Pt$_{2}$Si(101)/YScO$_{3}$(001) junction
functional: ML-r2SCAN+rVV10
remark: this method failed a lab check
work of separation: 1.43 J m⁻²

Pm-3m Ca3PN(110) on R-3c Al2O3(01-12)
functional: ML-r2SCAN+rVV10
remark: this method failed a lab check
work of separation: 1.31 J m⁻²

SbI$_{3}$(0001)/In$_{4}$Sn$_{3}$O$_{12}$(001) junction
functional: ML-r2SCAN+rVV10
remark: this method failed a lab check
work of separation: 0.37 J m⁻²

I4/mcm CuAl2(110) on I-42d ZnCN2(110)
functional: ML-r2SCAN+rVV10
remark: this method failed a lab check
work of separation: 0.84 J m⁻²

As$_{2}$Se$_{3}$(010)/CsS(010) junction, coincidence cell 2
functional: ML-r2SCAN+rVV10
remark: this method failed a lab check
work of separation: 0.29 J m⁻²

Mg$_{2}$Ge(111)/Ba$_{2}$BiSbO$_{6}$(0001) junction
functional: ML-r2SCAN+rVV10
remark: this method failed a lab check
work of separation: 1.29 J m⁻²

P63/mmc PtSb(10-10) on P42/mnm FeGa3(111)
functional: ML-r2SCAN+rVV10
remark: this method failed a lab check
work of separation: 1.78 J m⁻²

SrGd$_{2}$O$_{4}$(001)/Ba$_{2}$ZrO$_{4}$(001) junction, coincidence cell 2
functional: ML-r2SCAN+rVV10
remark: this method failed a lab check
work of separation: 0.95 J m⁻²